Predictions of a model fitted to DFT for materials that may not exist (not calculations):

## Pnma Bi2S3(100) on Fm-3m SrF2(111)
ML-r2SCAN+rVV10 with HSE06 band edges results
hole barrier from Bi₂S₃ into SrF₂: 3.60 eV

## Pm-3m RbCaF3(100) on R-3c ScInO3(01-12), fit 3
ML-r2SCAN+rVV10 with HSE06 band edges results
hole barrier from RbCaF₃ into ScInO₃: -3.19 eV

## film of ThSe₂(100) on RbO(013)
ML-r2SCAN+rVV10 with HSE06 band edges results
hole barrier from ThSe₂ into RbO: -0.63 eV

## film of SrTiO₃(110) on BiOCl(001)
ML-r2SCAN+rVV10 with HSE06 band edges results
hole barrier from SrTiO₃ into BiOCl: 1.15 eV